{"compound": "amorphous Ga56In44 oxide", "method": "ML-DFT-r2SCAN", "remark": "a learned potential made the glass", "static dielectric constant": 13.6}
{"compound": "rhombohedral CaCN2(01-12)/cubic RbCl(100) heterojunction, coincidence cell 2", "method": "ML-r²SCAN+rVV10 with HSE06 band edges", "valence offset (film less substrate) [eV]": 2.19}
{"compound": "bilayer Ag2IF(H2O)", "method": "ML-r²SCAN+rVV10", "remark": "this method failed a lab check", "work of separation [J/m²]": 0.568}
{"compound": "K7Ac4Y4TlSe16", "space_group": "P2/m, no. 10", "method": "ML-r²SCAN+rVV10", "electron effective mass [electron masses]": 0.81}
{"compound": "Rb2HgZnF6", "space_group": "Fm-3m, no. 225", "method": "ML-DFT-HSE06", "predicted band gap [eV]": 3.66}
{"compound": "MgInGaO4", "space_group": "R3m, no. 160", "method": "ML-DFT-r2SCAN", "electron effective mass [electron masses]": 0.28}
{"compound": "melt-quenched amorphous germanium-silicon-tellurium-selenium (10 at.% Ge, 11 at.% Si, 56 at.% Te and 23 at.% Se)", "method": "ML-r²SCAN+D3", "remark": "a learned potential made the glass", "formation energy [eV/atom]": -0.05}
{"compound": "Cu5Ca", "space_group": "F-43m, no. 216", "method": "ML-r²SCAN, quasi-harmonic to first order", "mean linear thermal expansion at 300 K by r2SCAN [10⁻⁶/K]": 17.8}